Estimates, from a fitted model

ML-estimated band gap [electron volts]:
Y0.06Al1.94S3 is 3.85
ZnCd₃(SeCl₂)₂ is 2.85
Ag₂O₃F is 1.44
NaAg2As is 0.73
Zn₂Ge₀.₄₄₁Si₀.₀₄₉Sn₀.₅Bi₀.₀₁ is 0.60
CsIn₃Se₅ is 2.16
Cd₀.₇₃Mg₀.₂₇Te is 1.99
Ca₀.₄OZn₀.₆ is 4.05
Pb2Tl2PdCl8 is 2.17
SrLa2TeS7 is 2.15
Ba2SnSe2S2 is 2.25
CsAlSn₃S₇ is 2.33
Ge₀.₀₅Si₀.₉₅O₂ is 8.18
Sb2Se1.59S1.41 is 1.34
Cd₀.₉₉V₀.₀₀₀₉Se₁.₀₀₉₁ is 1.76
Cs0.4Rb0.6CaAlF6 is 10.71